Surrogate-model predictions

monoclinic ZrO2, tantalum replacing a zirconium atom beside indium at a zirconium site | estimated HSE06 | neutral binding energy 4.26 eV
alpha-quartz SiO2 in P3221, nearest-neighbour pair of the C_O substitutional defect and the Be-on-Si substitution | ML-predicted HSE06 | stabilization energy of the pair in Be_Si(-1) + C_O(0) → Be_Si–C_O(-1) 2.56 eV
w-AlN, O_i defect adjacent to an extra O atom between lattice sites | ML-HSE06 | complex binding energy, O_i(-2) + O_i(-2) → O_i–O_i(-4) -1.17 eV
beta-Ga2O3 in C2/m, Mo on Ga's site next to interstitial Fe | estimated HSE06 | Fermi-level-dependent binding energy at the host's own trapped hole's level -2.43 eV
monoclinic HfO2, nearest-neighbor pair of Li substituting for Hf and F substituting for O | surrogate HSE06 | neutral binding energy 5.34 eV
Hf0.5Zr0.5O2 in hafnia's polar orthorhombic form, with Hf and Zr in alternate (001) planes, substitutional W on the Hf sublattice beside K replacing a Hf atom | surrogate HSE06 | binding energy of the pair in charge state -5 -0.5 eV
diamond cubic Si in Fd-3m, Bi on Si's site next to Li on Si's site | estimated HSE06 | fixed-charge binding energy (q = -1) 1.29 eV
wurtzite GaN, nearest-neighbor pair of a chromium atom at an interstitial site and phosphorus substituting for nitrogen | ML-estimated HSE06 | binding energy (Fermi level at the valence band's top) 0.26 eV
molybdenite (MoS2) in P63/mmc, nearest-neighbor pair of Zn substituting for Mo and Te at a S site | ML-HSE06 | energy lowering upon pairing, Te_S(0) + Zn_Mo(-1) → Te_S–Zn_Mo(-1) 0.57 eV
3C-SiC in F-43m, indium at a silicon site next to ruthenium substituting for carbon | ML-predicted HSE06 | binding energy of the 0 complex 1.16 eV
α-Al2O3, Ga on Al's site next to P on O's site | estimated HSE06 | fixed-charge binding energy (q = +3) 0.56 eV
InGaZnO4 in P2/m, La at a Zn site next to Sn at a Ga site, an ordered alloy | surrogate HSE06 | binding energy (positive if they attract) (between neutral defects) -0.29 eV